Formula; Symmetry; Functional; Result
AlV₄O₈; F4̄3m; ML-r²SCAN; logarithmic volume derivative of the magnetic moment 0.29
Ca₂PdAuZn₄; Amm2; ML-r²SCAN; Poisson's ratio (μ) 0.337
Ag2GeTe2Se; Cmc21; ML-r2SCAN with spin–orbit coupling; coefficient α of the linear-in-k spin splitting in the conduction band 1.0470 eV Å
Ca₂PtSi; R3m; ML-r2SCAN+rVV10; 650 nm reflectance 62.3 %